Values estimated by a neural network for possibly hypothetical materials (not first-principles results)

With ML-r2SCAN+SOC, we obtain for trigonal Sr₂(OH)₂BrF (P3m1, No. 156) a spin splitting ΔCB of 0.0 meV.

With ML-r²SCAN, we obtain for orthorhombic Cu-Co-Ga compound CuCo₂Ga₃ (Cmmm, No. 65) a largest on-site spin moment (sphere-integrated) of 1.12 μ_B.

Calculations on Gd3(GaO3)2F3 (C2/c) with ML-r2SCAN and HSE06 yield a birefringence of 0.032.

Calculations on tetragonal Hf-Ni-Ag compound Hf₂NiAg₃ (P4mm, No. 99) with ML-r²SCAN yield a Debye characteristic temperature of 272 K.

With ML-r2SCAN+U, we obtain for orthorhombic Ba₄Ge₄O₁₁ (Pmc2₁, No. 26) a vibrational free energy at 50 K of 57.1 meV atom⁻¹.

Calculations on Cs2CuFeF6 (Fm-3m) with ML-r2SCAN+U yield a predicted direct gap Eg^dir of 0.86 eV.

Calculations on P4mm BaTiO₃(110)/Cmc2₁ K₂Se₃(010) with ML-r2SCAN+rVV10 with HSE06 band edges yield a band offset CBM(film) − CBM(substrate) of 0.01 eV.

With ML-r2SCAN shifted to the HSE06 gap+SOC, we obtain for tetragonal RbMg₄Bi₂As (rubidium magnesium bismuth arsenide) (P4/mmm, No. 123) an optical birefringence at 589 nm of 0.126.